ML estimates for possibly hypothetical materials

With ML-r2SCAN0, we obtain for MnAl7Zn24 (P-1, triclinic) a net magnetization of 0.05 T.